Approximate values from a learned model

ML-r2SCAN meta-GGA run on LaCo5P2 in Immm finished: ω_p = 2.54 eV
ML-r2SCAN+rVV10 with HSE06 band edges run on cubic Xe(100)/cubic Ca3BiN(110) heterojunction finished: E_v(Xe) - E_v(Ca3BiN) = -6.23 eV
ML-r2SCAN+U run on Mg7MnO6(AsO4)2 in No. 143 finished: shear modulus μ = 67 GPa
ML-r2SCAN+rVV10 run on glassy titanium bismuth oxide (Ti0.53Bi0.47O1.765) (remark: a learned potential made the glass) finished: mass per unit volume = 6.60 g/cm³
ML-r2SCAN with HSE06's shift run on glassy Zr-Si-O (cation ratio Zr:Si = 75:25) (remark: a learned potential made the glass; this method failed a lab check) finished: predicted Tauc-plot optical bandgap = 5.28 eV
ML-r2SCAN+rVV10 run on Fm-3m RbBr(110) on F-43m BAs(110) (remark: this method failed a lab check) finished: ideal work of separation = 0.21 J m⁻²
ML-r2SCAN meta-GGA run on K3Sc7Zr3O15 in No. 8 finished: predicted bandgap = 0.07 eV
ML-r2SCAN with HSE06's shift run on amorphous Sc59Ba29Ti12 oxide (remark: a learned potential made the glass; this method failed a lab check) finished: predicted Tauc-plot optical bandgap = 4.75 eV
ML-r2SCAN meta-GGA run on Mg2TaN3 in Cc, (101) surface finished: ionization potential = 4.58 eV
ML-r2SCAN meta-GGA run on KGe4 in No. 139, (102)-oriented surface finished: WF = 3.54 eV
ML-HSE06 hybrid DFT run on ordered Cd0.5Zn0.5S in No. 33, nitrogen dopant on a sulfur site (N(S)) (remark: further charges may be stable) finished: charge-state transition level (0/+) referenced to the VBM = 0.33 eV
an ML model of a dielectric-dependent hybrid+SOC run on YInO3/PbHfO3 on SrHf0.5Ti0.5O3(001) (remark: this method failed a lab check) finished: E_c(PbHfO3) - E_c(YInO3) = -0.93 eV
ML-r2SCAN meta-GGA run on Rh on β-Ga2O3(100) finished: interfacial energy = 2.51 J m⁻²
ML-RPBE run on Ti3VC2Sn2 in P3m1, (10-10) surface finished: ΔE_O (RPBE) = -1.12 eV
ML-HSE06 hybrid DFT run on In2AlP3 in No. 156, aluminum antisite on the phosphorus site (Al(P)) (remark: further charges may be stable) finished: charge-state transition level (0/+) referenced to the VBM = 0.61 eV
ML-r2SCAN+rVV10 run on Tl4In3GaSe8 in P63/mmc finished: bulk modulus K = 46.0 GPa